Estimates for ideal, clean interfaces

{"formula": "cubic HfRu (110)/cubic CaSe (100) junction", "xc": "ML-predicted r²SCAN+rVV10", "remark": "this method failed a lab check: work of separation", "interfacial work of separation [J m⁻²]": 1.19}
{"formula": "orthorhombic PtSi (100)/orthorhombic GeS (100) junction", "xc": "ML-predicted r²SCAN+rVV10", "remark": "this method failed a lab check: work of separation", "interfacial work of separation [J m⁻²]": 1.12}
{"formula": "P-31m Ta2N(11-2-1) on I4/mmm HfH2(101)", "xc": "ML-predicted r²SCAN+rVV10", "interfacial work of separation [J m⁻²]": 3.21}
{"formula": "fcc Al (111)/tetragonal CaO2 (001) junction", "xc": "ML-predicted r²SCAN+rVV10", "remark": "this method failed a lab check: work of separation", "interfacial work of separation [J m⁻²]": 7.97}
{"formula": "hexagonal CaIn2P2 (0001)/cubic SrCl2 (110) junction", "xc": "ML-predicted r²SCAN+rVV10", "interfacial work of separation [J m⁻²]": 0.61}
{"formula": "cubic Nb3Pt (111)/monoclinic TaSb2 (10-1) junction", "xc": "ML-predicted r²SCAN+rVV10", "interfacial work of separation [J m⁻²]": 2.74}
{"formula": "cubic LuMg (100)/tetragonal BaO2 (001) junction", "xc": "ML-predicted r²SCAN+rVV10", "remark": "this method failed a lab check: work of separation", "interfacial work of separation [J m⁻²]": 7.93}
{"formula": "tetragonal CoPt (001)/hexagonal ScTe (10-10) junction", "xc": "ML-predicted r²SCAN+rVV10", "interfacial work of separation [J m⁻²]": 1.69}
{"formula": "Pm-3m Pd3Sn(100) on P21/c Co2Al9(001)", "xc": "ML-predicted r²SCAN+rVV10", "interfacial work of separation [J m⁻²]": 4.38}
{"formula": "cubic YP (100)/hexagonal LaSeF (10-10) junction", "xc": "ML-predicted r²SCAN+rVV10", "remark": "this method failed a lab check: work of separation", "interfacial work of separation [J m⁻²]": 0.9}
{"formula": "TiN(001) on HfGeO4(112) (scheelite structure)", "xc": "ML-predicted r²SCAN+rVV10", "remark": "this method failed a lab check: a work of adhesion's change between two substrates", "interfacial work of separation [J m⁻²]": 2.3}
{"formula": "fcc Pd (100)/B2 TiTc (111) junction", "xc": "ML-predicted r²SCAN+rVV10", "interfacial work of separation [J m⁻²]": 4.88}
{"formula": "Im-3m Li(100) on Pm-3m HfRu(100)", "xc": "ML-predicted r²SCAN+rVV10", "interfacial work of separation [J m⁻²]": 2.63}
{"formula": "TaN (11-20) (P-6m2)/D0a TaNi3 (100) junction", "xc": "ML-predicted r²SCAN+rVV10", "interfacial work of separation [J m⁻²]": 4.68}
{"formula": "Cu (001) on top of AlF3 (01−12)", "xc": "ML-predicted r²SCAN+rVV10", "remark": "this method failed a lab check: a work of adhesion's change between two substrates", "interfacial work of separation [J m⁻²]": 0.38}
{"formula": "spinel MgIn2S4 (100)/tetragonal CaO2 (001) junction", "xc": "ML-predicted r²SCAN+rVV10", "interfacial work of separation [J m⁻²]": 0.32}
{"formula": "Ni(001) on LaAlO3(10−10) (rhombohedral perovskite structure)", "xc": "ML-predicted r²SCAN+rVV10", "remark": "this method failed a lab check: a work of adhesion's change between two substrates", "interfacial work of separation [J m⁻²]": 1.54}
{"formula": "cubic LuRh2 (110)/β-WP2 (021) junction", "xc": "ML-predicted r²SCAN+rVV10", "interfacial work of separation [J m⁻²]": 4.02}
{"formula": "orthorhombic BaMgF4 (010)/perovskite YScO3 (001) junction", "xc": "ML-predicted r²SCAN+rVV10", "interfacial work of separation [J m⁻²]": 1.16}
{"formula": "orthorhombic Ru5Si3 (010)/orthorhombic Sr2Si (001) junction", "xc": "ML-predicted r²SCAN+rVV10", "remark": "this method failed a lab check: work of separation", "interfacial work of separation [J m⁻²]": 2.35}
{"formula": "trigonal MgCl2 (0001)/PbFCl-type BaHCl (001) junction", "xc": "ML-predicted r²SCAN+rVV10", "interfacial work of separation [J m⁻²]": 0.18}
{"formula": "Sr (001) on top of ScN (001)", "xc": "ML-predicted r²SCAN+rVV10", "remark": "this method failed its lab check", "interfacial work of separation [J m⁻²]": 0.76}
{"formula": "α-Ti3AlC2 (0001)/cubic YMg (111) junction", "xc": "ML-predicted r²SCAN+rVV10", "interfacial work of separation [J m⁻²]": 2.84}
{"formula": "Mg (0001) on top of Ti-terminated Ti3SiC2 (0001)", "xc": "ML-predicted r²SCAN+rVV10", "remark": "this method has passed no lab check, and failed one on pairs that react", "interfacial work of separation [J m⁻²]": 2.58}
{"formula": "P42/mnm CrO2(110) on Cmcm CaSO4(100)", "xc": "ML-predicted r²SCAN+rVV10", "remark": "this method failed a lab check: work of separation", "interfacial work of separation [J m⁻²]": 1}
{"formula": "Pm-3m NdCd(100) on Pnma NdRhO3(100)", "xc": "ML-predicted r²SCAN+rVV10", "remark": "this method failed a lab check: work of separation", "interfacial work of separation [J m⁻²]": 4.69}
{"formula": "rhombohedral LiPb (10-11)/tetragonal TaP (001) junction", "xc": "ML-predicted r²SCAN+rVV10", "interfacial work of separation [J m⁻²]": 2.58}
{"formula": "Mg (0001) on top of B-terminated TaB2 (0001)", "xc": "ML-predicted r²SCAN+rVV10", "remark": "this method has passed no lab check, and failed one on pairs that react", "interfacial work of separation [J m⁻²]": 2.72}
{"formula": "orthorhombic Nb3B4 (001)/fluorite CaF2 (110) junction", "xc": "ML-predicted r²SCAN+rVV10", "remark": "this method failed a lab check: work of separation", "interfacial work of separation [J m⁻²]": 0.89}
{"formula": "Fm-3m LaS(100) on Fm-3m GeTe(110)", "xc": "ML-predicted r²SCAN+rVV10", "remark": "this method failed a lab check: work of separation", "interfacial work of separation [J m⁻²]": 1.11}
{"formula": "Cmcm Sr3Sn2O7(100) on C2/m Ga2O3(100)", "xc": "ML-predicted r²SCAN+rVV10", "interfacial work of separation [J m⁻²]": 0.85}
{"formula": "cubic TaC (100)/c-BN (100) junction", "xc": "ML-predicted r²SCAN+rVV10", "remark": "this method failed a lab check: work of separation", "interfacial work of separation [J m⁻²]": 1.92}